| formula | space group | case | method | remark | result |
|---|---|---|---|---|---|
| Ti host with Tl solute at T = 500 K | - | - | ML-r²SCAN | - | free energy of segregation to grain boundaries -0.34 eV |
| Sb(0001)/single-layer GeSe contact | - | - | ML-r²SCAN+rVV10 with HSE06 band edges | this method failed a lab check | electron barrier 1.05 eV |
| orthorhombic LiO$_{2}$Rb$_{3}$ | Ibam | hydrogen interstitial defect (H$_\text{i}$) | ML-DD-RSH-CAM | further charges may be stable | transition level above valence band (0/-1) 4.52 eV |
| Sn2Te3 | P4/nmm | (210) surface | ML-r²SCAN+rVV10 | - | surface energy 0.32 J/m² |
| Pd$_{20}$Te$_{7}$(01$\bar{1}$2) [R$\bar{3}$] contact to KErTe$_{2}$(11$\bar{2}$0) [R$\bar{3}$m], fit 4 | - | - | ML-r²SCAN+rVV10 with HSE06 band edges | this method failed a lab check; 4f levels left out | electron barrier 0.97 eV |
| film of Pt(111) on La$_{2}$SiO$_{5}$(100) | - | - | ML-r²SCAN+rVV10 with HSE06 band edges | - | electron barrier 3.73 eV |
| hexagonal Pt$_{2}$SbSi$_{2}$ | P6$_{3}$/mmc | - | ML-r²SCAN | - | plasma frequency 5.70 eV |
| melt-quenched amorphous hafnium barium aluminum oxide (Ba/(Hf+Ba+Al) = 0.34, Al/(Hf+Ba+Al) = 0.09) | - | - | ML-r²SCAN+rVV10 | a learned potential made the glass | density 7.17 g/cm³ |
| amorphous Ge54Al46 oxynitride with 28% N | - | - | an ML model of a learned potential | - | density 3.57 g/cm³ |
| melt-quenched amorphous Nb-Ta-O (cation ratio Nb:Ta = 60:40) | - | - | ML-r²SCAN+rVV10 | a learned potential made the glass | density 5.38 g/cm³ |
| rhombohedral Br$_{13}$Fr$_{3}$KSb$_{2}$Tl | R$\bar{3}$m | - | ML-r²SCAN+rVV10 | - | electron effective mass 0.47 electron masses |
| Sc3CoC4 on BAs(001) | - | - | ML-r²SCAN with HSE06 band edges | this method failed a lab check | electron barrier 1.01 eV |
| InGaP$_{2}$(001) covered by TiNi$_{2}$Ga | - | - | ML-r²SCAN | - | interface energy 0.32 J/m² |
| Mo$_{3}$Ge(100) [Pm$\bar{3}$n] contact to ZnSiO$_{3}$(010) [C2/c] | - | - | ML-r²SCAN+rVV10 with HSE06 band edges | this method failed a lab check | electron barrier 1.44 eV |
| AlN(10$\bar{1}$0) covered by YGa$_{2}$ | - | - | ML-r²SCAN with HSE06 band edges | this method failed a lab check | electron barrier 2.42 eV |
| monoclinic GeLuS$_{3}$Tl | P2$_{1}$/m | - | ML-HSE | - | electronic permittivity 7.34 |